Values estimated by a neural network for possibly hypothetical materials (not calculations).

At the ML-r2SCAN+rVV10 level, Sr2MgS3 (Immm) shows a T_Debye of 367 K.
At the ML-DFT-r2SCAN level, TaCuGaGe (P4/nmm) shows a T_Debye of 383 K.
According to ML-DFT-r2SCAN, Fe6CoGa (P4/mmm) has a T_Debye of 464 K.
According to ML-r2SCAN+rVV10, CH7ClNiI2O6 (Pnma) has a T_Debye of 259 K.
According to ML-DFT-r2SCAN, PdCu4In2 (Cmmm) has a T_Debye of 278 K.
At the ML-DFT-r2SCAN level, Sc4AuZn (P4/mmm) shows a T_Debye of 327 K.
At the ML-DFT-r2SCAN level, Sn(BF4)F (P21) shows a T_Debye of 228 K.
According to ML-DFT-r2SCAN, La3Co (Pnma) has a T_Debye of 139 K.
According to ML-DFT-r2SCAN, LiPbF3 (R3c) has a T_Debye of 264 K.
According to ML-DFT-r2SCAN, Pr3Ni (Pnma) has a T_Debye of 150 K.
At the ML-DFT-r2SCAN level, CaTl6Zn2Cr6O24 (C2/m) shows a T_Debye of 195 K.
According to ML-DFT-r2SCAN, Ti2IrSi2 (P4/mmm) has a T_Debye of 528 K.